Estimated by a model fitted to DFT

1. wurtzite ZnO, complex of a single B atom replacing Zn and a vacancy on the Zn sublattice at nearest-neighbour separation: ML-HSE06 binding energy for E_F pinned at the conduction band's bottom 1.38 eV
2. HfO2 (space group Pca21), nearest-neighbor pair of scandium at a hafnium site and boron replacing a hafnium atom: estimated HSE06 binding energy (positive if they attract) (B_Hf(-3) + Sc_Hf(-1) → B_Hf–Sc_Hf(-4)) -0.23 eV
3. wurtzite GaN (space group P63mc), substitutional B on the Ga site in the first coordination shell of an interstitial Ni atom: surrogate HSE06 neutral binding energy 0.75 eV
4. 4H-SiC, nearest-neighbor pair of interstitial chlorine and substitutional titanium on the silicon sublattice: ML-predicted HSE06 (remark: shallow levels aren't counted) transition level below conduction band (+1/0) 0.79 eV